A fitted model's guesses for possibly hypothetical materials:

Sr4HfTi3O12 (I4mm), Sr migration by the vacancy mechanism, charge: 2, path: the easiest
functional: ML-r2SCAN on a learned potential's paths
migration energy ΔEm: 3.83 eV

NaCl(100)/AgAuF4(100) interface
functional: ML-r2SCAN+rVV10
remark: this method failed a lab check
work of separation: 0.42 J m⁻²

tetragonal AlCdLiP2 (P-4m2)
functional: ML-HSEsol
remark: without LO-TO splitting
highest phonon wavenumber at q = 0 (without LO–TO splitting): 449 cm^-1

monoclinic In4Sc2Ca6O15 (C2/m), at 300 K
functional: ML-r²SCAN
isotopically pure lattice thermal conductivity: 7.0 W m-1 K-1